Mn2 O8 Pd3 in C2/m, No. 12 by ML-r²SCAN+U shifted to the HSE06 gap → ideal PCE at 0.5 μm absorber thickness (direct transitions only) 17.9 %
Pm-3m Mg3NF3(100) on P42/mnm MgF2(100) by ML-r²SCAN+rVV10 with HSE06 band edges → CBO (Mg₃NF₃ relative to MgF₂) 0.11 eV
Ag4 Mg7 Sr3 in C2/m, No. 12 by ML-DFT (r2SCAN) → imaginary part of the dielectric function at 633 nm 8.2
Al1 Cu4 Ga1 Y2 in I4/mmm, No. 139 by ML-DFT (r2SCAN) → electrical resistivity times electron MFP 13.8 ×10⁻¹⁶ Ω m²
Ge1 P1 S3 in R3̄, No. 148, neutral Va_S, S-rich by ML-r²SCAN+rVV10 → unrelaxed formation energy E_f 1.78 eV
O12 Rb1 Sn2 V3 in R3̄, No. 148 by ML-DFT (r2SCAN) → valence-band hole effective mass within the ab plane 8.5 m_e
Ag1 Nb1 O7 Si2 in Pna2₁, No. 33 by ML-r²SCAN+rVV10 shifted to the HSE06 gap → zero-frequency electronic birefringence Δn(0) 0.057
Cu2 Te4 W1 in I4̄2m, No. 121 by ML-r²SCAN and r²SCAN+rVV10 → reflectivity below the band gap 0.278
C22H16Pb3N30S6 in P-1 by ML-r²SCAN + spin-orbit coupling → spin splitting of the valence band 0.00 meV
C2H4N4O in P21/c, interstitial O, in the growth that favours it most by ML-r²SCAN with HSE06 band edges (remark: further charges may be stable) → E_form at the VBM (q = 0) 1.99 eV
Ga5As3Se2S in Pmm2 by ML-DFT (r2SCAN) → max. piezo charge constant d (shear mode) 5.6 pC/N
I4/m Nb₄N₅ (100)/Aea2 Si₂CN₄ (100) Schottky contact by ML-r²SCAN+rVV10 with HSE06 band edges (remark: this method failed a lab check) → φBp 2.65 eV
La3Pd2NiMg3 in P-62m by ML-DFT (r2SCAN) → Im ε_inter at ħω = 1 eV 35.6
Ta3GeC2 in P63/mmc by ML-DFT (r2SCAN) → fraction of daylight transmitted by a 10-nm-thick film 19.3 %
LaPt2Mg2 in I4/mmm by ML-DFT (r2SCAN) → Im ε_inter at ħω = 5 eV 5.68
Ge1 Ni6 Zr2 in P3̄m1, No. 164 by ML-DFT (r2SCAN) → lowest principal unscreened plasma frequency 3.08 eV
Ag7 Ga3 Tc2 Y18 Zn2 in P4̄2m, No. 111 by ML-DFT (r2SCAN) → ρλ along the worst axis 50 ×10⁻¹⁶ Ω m²
Ga11 Mn1 Y1 in C2/m, No. 12 by ML-DFT (r2SCAN) → atomization energy per atom 3.11 eV/atom
Lu2SiO5 in Pnma by ML-DFT (r2SCAN) → Fröhlich α (electrons) 1.89
Au1 P1 S2 Se2 in C2/m, No. 12 by ML-r²SCAN+rVV10 → first-moment Debye temperature 413 K
ZnSO4 in P2/c, Zn on S's site, in the growth that favours it most by ML-r²SCAN with HSE06 band edges (remark: further charges may be stable) → E_form at the VBM (q = -1) 7.33 eV
Na3 O9 Ru2 Sr1 in C2/c, No. 15, calculated at 300 K by ML-DFT (r2SCAN) → median heat-carrier speed 2.27 km s⁻¹
Ag1 O4 Po1 Ti1 in P2/m, No. 10 by ML-DFT (r2SCAN) → magnetization M 0.000 μB per atom
O8 Sc1 V2 Y1 in P3̄m1, No. 164 by ML-r²SCAN shifted to the HSE06 gap → 589 nm birefringence 0.086